stack of two AgBiP₂Se₆ monolayers by ML-r2SCAN+rVV10 (remark: this method failed a lab check) → work of separation 0.262 J/m²
bilayer CaAsSe3 by ML-r2SCAN+rVV10 (remark: this method failed a lab check) → work of separation 0.248 J/m²
bilayer PdCl₃ (space group 151) by ML-r2SCAN+rVV10 (remark: this method failed a lab check) → work of separation 0.255 J/m²
stack of two TiSe₂ monolayers by ML-r2SCAN+rVV10 (remark: this method failed a lab check) → work of separation 0.329 J/m²
stack of two Nb₃Br₈ monolayers by ML-r2SCAN+rVV10 (remark: this method failed a lab check) → work of separation 0.235 J/m²
stack of two Ti₂PSe₂ monolayers by ML-r2SCAN+rVV10 (remark: this method failed a lab check) → work of separation 0.374 J/m²
stack of two Ta₂Se₃ monolayers by ML-r2SCAN+rVV10 (remark: this method failed a lab check) → work of separation 0.356 J/m²
stack of two TaIrS₄ monolayers by ML-r2SCAN+rVV10 (remark: this method failed a lab check) → work of separation 0.336 J/m²
stack of two TiTe monolayers by ML-r2SCAN+rVV10 (remark: this method failed a lab check) → work of separation 0.397 J/m²
stack of two TiTeSe₄ monolayers by ML-r2SCAN+rVV10 (remark: this method failed a lab check) → work of separation 0.293 J/m²
stack of two VBr₃ monolayers by ML-r2SCAN+rVV10 (remark: this method failed a lab check) → work of separation 0.202 J/m²
stack of two Na₂Hf(OLi)₆ monolayers by ML-r2SCAN+rVV10 (remark: this method failed a lab check) → work of separation 0.377 J/m²
stack of two SnI₂ monolayers by ML-r2SCAN+rVV10 (remark: this method failed a lab check) → work of separation 0.186 J/m²
stack of two PbAs₂Te₄ monolayers by ML-r2SCAN+rVV10 (remark: this method failed a lab check) → work of separation 0.342 J/m²
stack of two Sb₂Te₂S monolayers by ML-r2SCAN+rVV10 (remark: this method failed a lab check) → work of separation 0.308 J/m²
stack of two NbCrSe₅ monolayers by ML-r2SCAN+rVV10 (remark: this method failed a lab check) → work of separation 0.411 J/m²